ML estimates for materials that may not exist (not simulated directly):

| crystal | space group | functional | remark | result |
|---|---|---|---|---|
| WZnCa2N4 | I-42m | ML-r²SCAN | - | vibrational free energy at 600 K -57 meV per atom |
| In0.1875Ga0.8125As0.3125Sb0.6875/AlSb on Zn0.5625Cd0.4375Te(110) | - | ML-HSE06 + SOC | - | estimated energy gap of AlSb 1.47 eV |
| BaLa5Ag6 | Cmmm | ML-r²SCAN | - | square root of the mean-square Fermi velocity 4.62 ×10⁵ m/s |
| Pd(001)/V-terminated V3Si(001) (A15 structure) | - | ML-r2SCAN+rVV10 | this method failed a lab check | work of adhesion (capped at twice the metal surface energy) 4.21 J/m2 |